Estimated by a model fitted to DFT

PdHg (110)/YPt₃ (100) junction; surrogate r2SCAN+rVV10; work of separation 2.86 J/m²
Cu₃Sn (001)/NaTlO₂ (10-14) junction; surrogate r2SCAN+rVV10 (remark: this method failed a lab check: work of separation); work of separation 0.81 J/m²
Cu (100)/FeS₂ (100) junction; surrogate r2SCAN+rVV10 (remark: this method failed a lab check: work of separation); work of separation 1.77 J/m²
P-3m1 HfTe2(0001) on Pmn21 AgCd2GaS4(100); surrogate r2SCAN+rVV10 (remark: this method failed a lab check: work of separation); work of separation 0.26 J/m²
Cmc21 MoP2(111) on P63mc CdSe(0001)A; surrogate r2SCAN+rVV10 (remark: this method failed a lab check: work of separation); work of separation 0.65 J/m²
Fm-3m YSe(100) on Pm-3m BaMoO3(111); surrogate r2SCAN+rVV10; work of separation 1.42 J/m²
Ni (110)/Au (111) junction; surrogate r2SCAN+rVV10; work of separation 3.24 J/m²
P63/mcm Y5Ge3(0001) on Fm-3m Ir(100); surrogate r2SCAN+rVV10; work of separation 4.4 J/m²
Sr₂NBr (0001)/Si (111) junction; surrogate r2SCAN+rVV10; work of separation 0.88 J/m²
NiSi (001)/Ho (0001) junction; surrogate r2SCAN+rVV10; work of separation 3.67 J/m²
Ta₂Si (112)/Ba₃P₂O₈ (0001) junction; surrogate r2SCAN+rVV10 (remark: this method failed a lab check: work of separation); work of separation 0.93 J/m²
Y₄C₅ (110)/Ag₂BaSnS₄ (001) junction; surrogate r2SCAN+rVV10 (remark: this method failed a lab check: work of separation); work of separation 1.41 J/m²
ZrMo₂ (110)/K₂O (110) junction; surrogate r2SCAN+rVV10 (remark: this method failed a lab check: work of separation); work of separation 2.17 J/m²
SnTe (111)/Si (111) junction; surrogate r2SCAN+rVV10; work of separation 1.21 J/m²
Fm-3m Ir(100) on Ima2 Ca2Ga2O5(110); surrogate r2SCAN+rVV10 (remark: this method failed a lab check: work of separation); work of separation 1.45 J/m²
rhombohedral Al₂O₃ (0001)/Li₂CeP₂ (0001) junction; surrogate r2SCAN+rVV10; work of separation 1.53 J/m²
Nb₆C₅ (11-1)/Hf (10-11) junction; surrogate r2SCAN+rVV10; work of separation 4.86 J/m²
P63/mmc TiSe(10-10) on R-3m MgAl2Se4(0001); surrogate r2SCAN+rVV10 (remark: this method failed a lab check: work of separation); work of separation 0.22 J/m²
Ti (10-10)/LuPd (100) junction; surrogate r2SCAN+rVV10; work of separation 3.55 J/m²
film of Be (0001) on InTaO₄ (−111) (wolframite structure); surrogate r2SCAN+rVV10 (remark: this method failed a lab check: a work of adhesion's change between two substrates); work of separation 1.51 J/m²
orthorhombic CsPbBr₃ (010)/LaSeF (10-10) junction; surrogate r2SCAN+rVV10; work of separation 0.47 J/m²
P4/mmm FeNi(101) on I4/mmm TiH2(101); surrogate r2SCAN+rVV10; work of separation 3.14 J/m²
I4/mmm In(101) on P3121 GaAsO4(0001); surrogate r2SCAN+rVV10 (remark: this method failed a lab check: work of separation); work of separation 1.23 J/m²
Pt₂Si (101)/TiSi₂ (021) (Cmcm) junction; surrogate r2SCAN+rVV10; work of separation 2.79 J/m²